Compound  Space group  Method  Result
Pd3Ba2As  Pmm2  ML-r2SCAN  plasma frequency ω_p 2.91 eV
ordered Ba2.4Sr1.6RhO  P4/nmm  ML-r2SCAN+rVV10  plasma frequency ω_p 1.68 eV
RuCo2In3Zr6  C2/m  ML-r2SCAN  plasma frequency ω_p 2.18 eV
ordered ZrAsTe0.5S0.5  Imm2  ML-r2SCAN  plasma frequency ω_p 1.01 eV
InPdY  P-62m  ML-r2SCAN  plasma frequency ω_p 3.78 eV
ReMoPd6  P-31m  ML-r2SCAN  plasma frequency ω_p 4.19 eV
In8Ag2Cu3  Cmmm  ML-r2SCAN  plasma frequency ω_p 6.65 eV
PdHf2  I4/mmm  an ML model of the bands' velocities (r2SCAN, with PBEsol's spin-orbit correction)  ħω_p (r²SCAN) 4.58 eV
Ta8Nb4C9S6  Imm2  ML-r2SCAN  plasma frequency ω_p 3.50 eV
CoYAs2  R-3m  ML-r2SCAN  plasma frequency ω_p 2.64 eV
O2RhCu  P4/mmm  ML-r2SCAN  plasma frequency ω_p 3.14 eV
Zr5Si2As2  Cmce  ML-r2SCAN  plasma frequency ω_p 2.00 eV
Ru3In13DyLa3  P6222  ML-r2SCAN  plasma frequency ω_p 2.41 eV
CuBaB  Cmce  ML-r2SCAN  plasma frequency ω_p 2.36 eV
Ti2ZnSi2Ni5Pt5  R3m  ML-r2SCAN  plasma frequency ω_p 2.19 eV
Zn3MnCa2P4  P-4m2  ML-r2SCAN  plasma frequency ω_p 2.30 eV
La19Hf5In6Rh  P4mm  ML-r2SCAN  plasma frequency ω_p 2.04 eV
AuRh4PtAgAc3  C2/m  ML-r2SCAN  plasma frequency ω_p 2.69 eV
Sn4Co6TlHf7  P-6m2  ML-r2SCAN  plasma frequency ω_p 1.87 eV
Co3GaAl12CaBa4  C2/m  ML-r2SCAN  plasma frequency ω_p 2.02 eV
Ni51Zn4GdCa7  I4mm  ML-r2SCAN  plasma frequency ω_p 2.92 eV
Ru6Cu3Ti4Mg2  P-4m2  ML-r2SCAN  plasma frequency ω_p 3.47 eV
MnY2Si2  Pm-3m  ML-r2SCAN  plasma frequency ω_p 1.87 eV
GaHfCu2  P63/mmc  ML-r2SCAN+rVV10  plasma frequency ω_p 4.04 eV